Estimates, from a fitted model

For each compound: ML-estimated C_11 [GPa]; ML-estimated thermal conductivity [W/(m K)]; ML-estimated Young's modulus [GPa]; ML-estimated formation enthalpy [eV/atom]; ML-estimated fusion temperature [K]
cubic Nd₂B₇Pt₂ (space group #227), 360, 19.1, 281, -0.66, 2185
AgCrTe₂, 75, 0.64, 48.4, -0.32, 1119
Ni₀.₉₆Mn₂.₀₄Cu, 130, 42.4, 144, -0.11, 1309
YPb (space group Pm-3m), 100, 22.9, 78, -0.68, 1748
Nd₀.₈₄Ho₀.₁₆, 56, 9.8, 44.1, -0.05, 1238
Ba₃Cl₃F₁₅W₂, 52, 1.09, 43.8, -3.1, 837
Rb3P, 22, 0.76, 14.0, -0.34, 873
V0.1Ni2.825Sr0.081Mg0.069Al1.9Si3O12, 330, 5.8, 262, -2.7, 1894